Values estimated by a neural network for real and hypothetical materials.

Q: What does ML-r2SCAN, from the Fermi surface give for LaHf4ZnSi10Ni7 (Ibam)?
A: The mean free-carrier plasma frequency ω$_{pl}$ is 2.62 eV.

Q: What does ML-r²SCAN give for monoclinic Y$_4$Sb$_2$AsS (P2/m)?
A: The ω$_p$ is 3.62 eV.

Q: What does ML-r²SCAN give for orthorhombic Ti$_3$Pt (Pnma)?
A: The ω$_p$ is 1.76 eV.

Q: What does ML-r²SCAN give for trigonal Ca$_9$Rh$_2$In$_3$ (P$\bar{3}$m1)?
A: The ω$_p$ is 2.39 eV.

Task: estimate the ML-r²SCAN result for tetragonal TlZnSi$_4$Pt$_4$Rh$_3$ (P4/nmm).
Answer: ω$_p$ 3.64 eV

Task: estimate the ML-r²SCAN result for cubic ZrMn$_4$Sn$_{12}$ (Im$\bar{3}$).
Answer: ω$_p$ 2.58 eV

Q: What does ML-r2SCAN+rVV10 give for tetragonal VCu$_3$P$_2$ (P4/nmm)?
A: The ω$_p$ is 2.35 eV.

Task: estimate the ML-r²SCAN result for Y2Mg3Sc9Cu8 (Pm).
Answer: ω$_p$ 2.09 eV

Task: estimate the ML-r²SCAN result for tetragonal Pt$_9$CuGa$_2$ (P4/mmm).
Answer: ω$_p$ 4.65 eV

Q: What does ML-r2SCAN+rVV10 give for La8Sn3Bi2Te4S (P2/m)?
A: The ω$_p$ is 1.71 eV.

Task: estimate the ML-r²SCAN result for orthorhombic IrPd$_2$Pt$_5$ (Fmmm).
Answer: ω$_p$ 5.74 eV

Task: estimate the ML-r²SCAN result for CaRhSn2 (Cmcm).
Answer: ω$_p$ 4.25 eV

Q: What does ML-r²SCAN give for orthorhombic Li$_4$CaZn$_2$ (Cmmm)?
A: The ω$_p$ is 5.84 eV.

Q: What does ML-r²SCAN give for orthorhombic Sc$_5$Te$_2$ (Cmcm)?
A: The ω$_p$ is 2.01 eV.

Q: What does ML-r²SCAN give for CaTa2FeBiAu5 (P-3m1)?
A: The ω$_p$ is 3.49 eV.

Q: What does ML-r²SCAN give for monoclinic ErPu$_3$Co$_2$Rh$_6$ (C2/m)?
A: The ω$_p$ is 2.25 eV.